Surrogate-model predictions for real and hypothetical materials (not simulated directly):

[ML-r2SCAN] AgHfVO₅ (silver hafnium vanadium oxide) (C2/c), (1 0 0) facet, from the bulk band edges: ionization potential (IP) = 6.5 eV
[ML-HSE06] CrRhF₆ (chromium rhodium fluoride) (R3̄), (011̄2) facet, from the bulk band edges: ionization potential (IP) = 9.4 eV
[ML-r2SCAN+rVV10] MnICl (1 0 1) surface (Pnma), from the bulk band edges: ionization potential (IP) = 6.7 eV
[ML-r2SCAN] Tl₂Te₃ (thallium telluride) (C2/c), (3 1 0) facet, from the bulk band edges: ionization potential (IP) = 4.8 eV
[ML-r2SCAN] Hf₆SeS₂N₆ (1 0 1) surface (P1̄), from the bulk band edges: ionization potential (IP) = 5.5 eV
[ML-HSE06] ZnGeAs2 (I-42d), (110) surface, from the bulk band edges: ionization potential (IP) = 5.2 eV
[ML-r2SCAN] Rb₆TeO₆ (134̄1) surface (R3̄), from the bulk band edges: ionization potential (IP) = 2.6 eV
[ML-HSE06] PbAlSbO₆ (101̄0) surface (P3̄1c), from the bulk band edges: ionization potential (IP) = 8.7 eV
[ML-HSE06] InAl2As3 (Cc), (010) surface, from the bulk band edges: ionization potential (IP) = 5.6 eV
[ML-r2SCAN] Gd₂La₄O₉ (gadolinium lanthanum oxide) (P1̄), (0 0 1) facet, from the bulk band edges: ionization potential (IP) = 4.7 eV
[ML-r2SCAN+rVV10] Sr5Bi2Te2Se6 (P-3m1), (0001) surface, from the bulk band edges: ionization potential (IP) = 5.6 eV
[ML-r2SCAN+rVV10] CoFe₄Te₄ (cobalt iron telluride) (Pmm2), (1 0 0) facet, from the bulk band edges: ionization potential (IP) = 4.8 eV
[ML-r2SCAN] CaAl2Nd2O7 (R32), (10-14) surface, from the bulk band edges (remark: 4f levels left out): ionization potential (IP) = 6.2 eV
[ML-r2SCAN+U] BaZrO3 (R-3c), (10-14) surface, from the bulk band edges: ionization potential (IP) = 6.1 eV
[ML-r2SCAN] K₂Lu₄Cu₄Se₉ (potassium lutetium copper selenide) (C2/m), (1 0 0) facet, from the bulk band edges: ionization potential (IP) = 3.9 eV
[ML-r2SCAN] CuMnO₃ (copper manganese oxide) (P1), (1 2̄ 1) facet, from the bulk band edges: ionization potential (IP) = 6.3 eV
[ML-r2SCAN+rVV10] AlTe2I (I212121), (211) surface, from the bulk band edges: ionization potential (IP) = 5.9 eV
[ML-HSE06] Ag₂MgSiO₄ (0 1 0) surface (Pc), from the bulk band edges: ionization potential (IP) = 6.8 eV
[ML-r2SCAN] CsSbO₂ (1 1 1̄) surface (C2/c), from the bulk band edges: ionization potential (IP) = 4.1 eV
[ML-r2SCAN] CaCdO₂ (calcium cadmium oxide) (R3̄m), (101̄4) facet, from the bulk band edges: ionization potential (IP) = 4.8 eV
[ML-HSE06] Li₃TaSe₄ (lithium tantalum selenide) (I4̄3m), (1 1 0) facet, from the bulk band edges: ionization potential (IP) = 5.5 eV
[ML-r2SCAN] Na3LiSb2O7 (C2221), (001) surface, from the bulk band edges: ionization potential (IP) = 5.6 eV
[ML-r2SCAN] LaY₆MoSi₈O₂₈ (0 0 1) surface (P1), from the bulk band edges: ionization potential (IP) = 5.1 eV
[ML-HSE06] SrB₂S₄ (1 0 0) surface (Cc), from the bulk band edges: ionization potential (IP) = 6.5 eV